These calculated values have been blurred a little, so none is exact

approximate hybrid DFT (HSE06) gives diffusion of interstitial nickel in Al1 La1 O3 (No. 167) (rhombohedral, q=+1, unpaired electrons: 1) an E_mig for 3D diffusion of 1.98 eV.
approximate hybrid DFT (HSE06) predicts that a N_{B}-N_{B} pair in h-BN (remark: N_B(+2) may not be converged) has a binding energy Eb for Fermi level at the valence band maximum (positive means attraction) of -1.47 eV.
approximate hybrid DFT (HSE06) gives a H_{i}-F_{O} pair in α-quartz GeO2 a binding energy Eb for (F_{O}-H_{i})[0] from F_{O}[-1] + H_{i}[+1] (positive means attraction) of 1.34 eV.
approximate hybrid DFT (HSE06) gives a N_{O}-Li_{Zn} pair in Ga1 In1 O4 Zn1 (No. 10) (ordered alloy) (remark: N_O(+4) may not be converged) a binding energy Eb for (Li_{Zn}-N_{O})[+3] from Li_{Zn}[-1] + N_{O}[+4] (positive means attraction) of 0.85 eV.